These calculated values have been blurred a little, so none is exact.

Our approximate r²SCAN estimate of the upper-bound estimate of the three-dimensional migration energy barrier for Si interstitial migration in hafnium oxide (HfO2) (Pca21, orthorhombic, polar orthorhombic, net charge +4) is 3.67 eV.
[approximate r²SCAN] The diffusion barrier in the (2 0 -1) plane (upper limit) for Pd interstitial migration in alumina (Al2O3) (C2/m, monoclinic, θ-phase, net charge 0) is about 2.87 eV.
If approximate r²SCAN is used for Pd interstitial migration in hafnium oxide (HfO2) (Pca21, orthorhombic, polar orthorhombic, doubly positive), the resulting upper-bound estimate of the three-dimensional migration energy barrier is about 3.33 eV.
We report the approximate r²SCAN upper-bound estimate of the three-dimensional migration energy barrier for N migration by the vacancy mechanism in ZrO2 (P21/c, monoclinic, on O's site, paired with a vacancy of O, charge +1) as 2.21 eV.
For diffusion of the Ta_Hf-v_Hf complex in hafnium oxide (HfO2) (Pca21, orthorhombic, polar orthorhombic, triply negative), the approximate r²SCAN diffusion barrier in the (0 1 0) plane (upper limit) is about 3.05 eV.
For F migration by the vacancy mechanism in ZnO (P63mc, wurtzite, on O's site, paired with a vacancy of O, charge +3) (remark: The guest and the vacancy have formal charges of one sign, so they may repel, and be kept together only by the definition; The lowest form's or the saddle's largest moves, in the smaller cell and then in HSE06, add up to over 0.8 Å, so HSE06's value is less sure), the approximate r²SCAN upper-bound estimate of the three-dimensional migration energy barrier is 1.29 eV.
